These calculated values have been blurred a little, so none is exact.

Turning to vacancy-assisted diffusion of substitutional S on N sites in TiN, the approximate DFT (r2SCAN) energy of the highest-lying transition state in which the impurity atom moves amounts to 4.05 eV.
The approximate DFT (r2SCAN) energy of the highest-lying transition state in which the impurity atom moves for vacancy-assisted diffusion of substitutional Sn on Ga sites in GaP (q=-2) is about 2.15 eV.
We consider vacancy-assisted diffusion of substitutional Ge on Si sites in CoSi₂ (Fm3̄m, No. 225, fluorite-type), for which the approximate DFT (r2SCAN) energy of the highest-lying transition state in which the impurity atom moves is about 1.40 eV.
Approximate DFT (r2SCAN) energy of the highest-lying transition state in which the impurity atom moves for vacancy-assisted diffusion of substitutional Pt on Ni sites in NiSi₂ (Fm3̄m, No. 225, fluorite-type) (remark: In r2SCAN the search met a form with two or more host atoms on other elements' sites, 3.0 eV under the path's top; The r2SCAN search in 96 sites also met a path whose top is at only about 2.9 eV): about 3.63 eV.
The energy of the highest-lying transition state in which the impurity atom moves that approximate hybrid DFT (HSE06) assigns to vacancy-assisted diffusion of substitutional N on As sites in AlAs (q=+1) is about 2.5 eV.
The short answer is that the approximate hybrid DFT (HSE06) energy of the highest-lying transition state in which the impurity atom moves for F migration by the vacancy mechanism in LaAlO3 (R-3c, rhombohedral, on O's site, paired with a vacancy of O, charge +1) (remark: At the highest saddle the closed shell isn't the lowest electronic state) is about 3.07 eV.
The approximate hybrid DFT (HSE06) energy of the highest-lying transition state in which the impurity atom moves for vacancy-assisted diffusion of substitutional N on Si sites in SiC (P6₃mc, No. 186, 4H, q=-2, unpaired electrons: 1) is about 4.5 eV.
The approximate DFT (r2SCAN) result for the energy of the highest-lying transition state in which the impurity atom moves of Co migration by the vacancy mechanism in NiSi2 (Fm-3m, fluorite-type, on Ni's site, paired with a vacancy of Ni) (remark: The final single points moved r2SCAN's barrier by +0.30 eV, so it depends on the k-points, or on which electronic state a run finds; In r2SCAN the search met a form with two or more host atoms on other elements' sites, 2.0 eV under the path's top; The r2SCAN search in 96 sites also met a path whose top is at only about 3.0 eV) is 3.66 eV.
Approximate DFT (r2SCAN) | vacancy-assisted diffusion of substitutional Ca on Al sites in AlN (q=-4) (remark: The guest and the vacancy have formal charges of one sign, so they may repel, and be kept together only by the definition) | energy of the highest-lying transition state in which the impurity atom moves | 0.6 eV
When vacancy-assisted diffusion of substitutional O on S sites in MoS₂ (P6₃/mmc, No. 194, bulk 2H, q=0) (remark: At the highest saddle the closed shell isn't the lowest electronic state; If the spin changes on the way, to 2 unpaired electrons, the barrier in r2SCAN could be as low as 2.74 eV; If the spin changes on the way, to 2 unpaired electrons, the barrier in HSE06 could be as low as 2.54 eV) is treated with approximate DFT (r2SCAN), the energy of the highest-lying transition state in which the impurity atom moves is 2.9 eV.
The energy of the highest-lying transition state in which the impurity atom moves for vacancy-assisted diffusion of substitutional Sn on Zn sites in ZnTe (q=0), according to approximate hybrid DFT (HSE06), is about 1.23 eV.
Q: What is the approximate DFT (r2SCAN) energy of the highest-lying transition state in which the impurity atom moves for vacancy-assisted diffusion of substitutional Re on W sites in W (remark: The final single points moved r2SCAN's barrier by +0.27 eV, so it depends on the k-points, or on which electronic state a run finds)? A: about 1.98 eV.
For the energy of the highest-lying transition state in which the impurity atom moves for vacancy-assisted diffusion of substitutional Al on Rh sites in Rh, the approximate DFT (r2SCAN) value is about 0.5 eV.
Q: What is the approximate DFT (r2SCAN) energy of the highest-lying transition state in which the impurity atom moves for vacancy-assisted diffusion of substitutional Ga on Si sites in Si (q=0, unpaired electrons: 1)? A: 0.0 eV.
In the approximate DFT (r2SCAN) description of vacancy-assisted diffusion of substitutional Ca on Y sites in Y₂O₃ (Ia3̄, No. 206, bixbyite, q=-4) (remark: The guest and the vacancy have formal charges of one sign, so they may repel, and be kept together only by the definition), the energy of the highest-lying transition state in which the impurity atom moves is about 2.45 eV.
Estimated energy of the highest-lying transition state in which the impurity atom moves for vacancy-assisted diffusion of substitutional Mg on Y sites in YOF (R3̄m, No. 166, rhombohedral, q=-4) (remark: 1 of the search's elastic bands or relaxations gave no result, which could hide a lower path; The guest and the vacancy have formal charges of one sign, so they may repel, and be kept together only by the definition) (approximate DFT (r2SCAN)): about 1.76 eV.
This section concerns Y migration by the vacancy mechanism in La2O3 (P-3m1, hexagonal, on La's site, paired with a vacancy of La, charge -3), whose energy of the highest-lying transition state in which the impurity atom moves in approximate DFT (r2SCAN) is 2.22 eV.
